These notes report only estimates from a machine-learned model of what the named methods would give, not calculations or measurements. Some random noise has been added.

Question: For substitutional P placed at the Ta (bcc)-on-SiGe(110) interface (remark: an idealized interface), what is the minimum segregation energy (interface minus semiconductor interior, at the most favourable site) in ML-estimated r2SCAN meta-GGA? Answer: -1.24 eV.
The ML-estimated r2SCAN meta-GGA value of the segregation energy (minimum dopant energy over interface sites minus its energy within the semiconductor) for the Co_i defect at the interface of Si(001) with an overlayer of Tl (remark: an idealized interface) is -1.0 eV.
Based on ML-estimated r2SCAN meta-GGA, the interfacial segregation energy for the Sn-on-Si substitution at the interface of Sr (fcc) on SiGe(001) (remark: an idealized interface) is estimated at -0.92 eV.
For reference, the ML-estimated r2SCAN meta-GGA interfacial dopant segregation energy for Fe at an interstitial site placed at the Pb-on-Si(111) interface (remark: an idealized interface) is about -1.26 eV.
For reference, the ML-estimated r2SCAN meta-GGA segregation energy (energy change on moving the dopant from inside the semiconductor to its most stable interface site) for the Hf_i defect at the Si(110) face beneath a layer of ZrSi (remark: an idealized interface) is -1.9 eV.
